compound; symmetry; functional; cohesive energy [eV/atom]
Mg20ZnSn3Bi8; I-4m2; ML-r²SCAN+rVV10; 2.4